Estimates, from a fitted model

Columns: ML-estimated modulus of compression [GPa]; ML-estimated Debye temperature [K]
Na1.96Rb0.04S, 30.4, 354
ZnCrO2, 142, 470
Ca2TeNiO6, 151, 489
Cr0.06V0.94S1.043, 108, 448
SiFe2CdO6, 153, 497
KGa(CO3)2 (C2/c), 58, 450
Ta2MgC, 183, 380
Cs2TeH6, 8.7, 130
GaFeO2, 168, 482
CdN2 (I4/mmm), 67, 288
DyPt3Sb, 156, 214
SeCl2, 9.8, 137
Ca10(AsO4)6(OH)2, 81, 429
Lu3TaFe8, 139, 341
KI0.8Br0.2, 12.9, 136
CoTe0.801O0.089, 58, 220